Estimates, from a fitted model

Table. ML-estimated average atomic volume [Å³].
Fe2Se, 14.7
AgDyS2, 23
CoPZn, 13.1
Er2As3O10, 12.6
Ba3BiNb2O9 (space group C2/c), 15.1
MgP2CaO7, 11.6
Eu0.98Ca0.02IrGe3, 19.6
Zn2Na2SeO6 (space group C2/m), 13.1
Hg7Br2O3, 23
H4PdC2Cl2, 13.8